Machine-learning estimates, not calculations

Calculations on TiN(001) on Si-ended Mo5Si3(110) (W5Si3 structure) with estimated r2SCAN+rVV10 (remark: this method has passed no lab check, and failed one on pairs that react) yield a separation work of 1.6 J m⁻². With estimated r2SCAN+rVV10, we obtain for YbPd(111) [Pm-3m]/C(111) [Fd-3m] (remark: this method failed a lab check: work of separation) an ideal work of separation (W_sep) of 3.4 J m⁻². Calculations on Ti2N(110) covered by CoAl(110) with estimated r2SCAN+rVV10 (remark: this method has passed no lab check, and failed one on pairs that react) yield a separation work of 3.2 J m⁻². With estimated r2SCAN+rVV10, we obtain for CoSn2(110) [I4/mcm]/Y2Si2O7(010) [C2/m] (remark: this method failed a lab check: work of separation) an ideal work of separation (W_sep) of 0.9 J m⁻². Calculations on Co(10-10) [P6_3/mmc]/Ag(110) [Fm-3m] with estimated r2SCAN+rVV10 yield an ideal work of separation (W_sep) of 2.9 J m⁻². Calculations on P63/mmc Zr(10-10) on I4/mcm BaTe2(112) with estimated r2SCAN+rVV10 (remark: this method failed a lab check: work of separation) yield an ideal work of separation (W_sep) of 2.1 J m⁻². With estimated r2SCAN+rVV10, we obtain for ZnP2(001) [P4_32_12]/BaGeF6(10-10) [R-3m] an ideal work of separation (W_sep) of 0.4 J m⁻². With estimated r2SCAN+rVV10, we obtain for Sr2SnS4(010) [Ama2]/HfSe3(10-1) [P2_1/m] an ideal work of separation (W_sep) of 0.4 J m⁻². Calculations on BaZrO3(110) [Pm-3m]/ScF3(110) [Pm-3m] with estimated r2SCAN+rVV10 yield an ideal work of separation (W_sep) of 2.4 J m⁻². With estimated r2SCAN+rVV10, we obtain for Rh(110) [Fm-3m]/Bi2Te2Se(0001) [R-3m] (remark: this method failed a lab check: work of separation) an ideal work of separation (W_sep) of 1.9 J m⁻². With estimated r2SCAN+rVV10, we obtain for Nb3Pt(110) [Pm-3n]/CuGaS2(110) [I-42d] (remark: this method failed a lab check: work of separation) an ideal work of separation (W_sep) of 2.9 J m⁻². Calculations on Mo(100) [Im-3m]/Pd13Te3(100) [Fd-3m] with estimated r2SCAN+rVV10 yield an ideal work of separation (W_sep) of 5 J m⁻². With estimated r2SCAN+rVV10, we obtain for YB-terminated YB2(11−21) covered by Re(0001) (remark: this method has passed no lab check, and failed one on pairs that react) a separation work of 4.3 J m⁻². With estimated r2SCAN+rVV10, we obtain for P6/mmm LaCu2(0001) on Pmmn Ag3Sn(001) an ideal work of separation (W_sep) of 2 J m⁻². With estimated r2SCAN+rVV10, we obtain for Bi2O3(10-1) [P2_1/c]/Sr2Si(001) [Pnma] an ideal work of separation (W_sep) of 1.5 J m⁻². With estimated r2SCAN+rVV10, we obtain for P63/mmc V2AlC(0001) on I41/amd LuPO4(110) (remark: this method failed a lab check: work of separation) an ideal work of separation (W_sep) of 1.7 J m⁻². Calculations on TiSi2(010) [Cmcm]/MgSb2O6(001) [P4_2/mnm] with estimated r2SCAN+rVV10 (remark: this method failed a lab check: work of separation) yield an ideal work of separation (W_sep) of 3.9 J m⁻². Calculations on LuRh2(110) [Fd-3m]/Al(100) [Fm-3m] with estimated r2SCAN+rVV10 yield an ideal work of separation (W_sep) of 4.3 J m⁻². Calculations on Im-3m W(110) on I4/mcm Pt3Ge(112) with estimated r2SCAN+rVV10 yield an ideal work of separation (W_sep) of 4.9 J m⁻². With estimated r2SCAN+rVV10, we obtain for TiAl(110) [P4/mmm]/MoSe2(0001) [P6_3/mmc] (remark: this method failed a lab check: work of separation) an ideal work of separation (W_sep) of 0.9 J m⁻². With estimated r2SCAN+rVV10, we obtain for WB(001) [I4_1/amd]/PtS(110) [P4_2/mmc] (remark: this method failed a lab check: work of separation) an ideal work of separation (W_sep) of 2.3 J m⁻². With estimated r2SCAN+rVV10, we obtain for Im-3m W(111) on Fm-3m NaF(100) (remark: this method failed a lab check: work of separation) an ideal work of separation (W_sep) of 0.5 J m⁻². Calculations on Pnma GeSe(001) on P21/m TiS3(001) with estimated r2SCAN+rVV10 yield an ideal work of separation (W_sep) of 0.2 J m⁻². Calculations on FePt(001) [P4/mmm]/CaWO4(001) [I4_1/a] with estimated r2SCAN+rVV10 (remark: this method failed a lab check: work of separation) yield an ideal work of separation (W_sep) of 1.5 J m⁻². With estimated r2SCAN+rVV10, we obtain for Fm-3m Ir(100) on Pm-3m Ni3Si(111) an ideal work of separation (W_sep) of 5 J m⁻². With estimated r2SCAN+rVV10, we obtain for RhSi(001) covered by Al(111) (remark: this method has passed no lab check, and failed one on pairs that react) a separation work of 2.5 J m⁻². With estimated r2SCAN+rVV10, we obtain for Ir2P(100) [Fm-3m]/TiSi2(001) [Cmcm] an ideal work of separation (W_sep) of 5.2 J m⁻². Calculations on RbPrSe2(10-14) [R-3m]/SrSnO3(010) [Pnma] with estimated r2SCAN+rVV10 yield an ideal work of separation (W_sep) of 1.2 J m⁻². With estimated r2SCAN+rVV10, we obtain for Ti(10-10) [P6_3/mmc]/TiB(210) [Pnma] an ideal work of separation (W_sep) of 4.4 J m⁻². Calculations on TiAlN2(001) [P4/mmm] [rock salt (100)]/SrHCl(001) [P4/nmm] with estimated r2SCAN+rVV10 (remark: this method failed a lab check: work of separation) yield an ideal work of separation (W_sep) of 0.6 J m⁻². Calculations on Pd(100) [Fm-3m]/V3B2(201) [P4/mbm] with estimated r2SCAN+rVV10 yield an ideal work of separation (W_sep) of 4.8 J m⁻². Calculations on FePt(100) [P4/mmm]/MgS(100) [Fm-3m] with estimated r2SCAN+rVV10 (remark: this method failed a lab check: work of separation) yield an ideal work of separation (W_sep) of 1.5 J m⁻².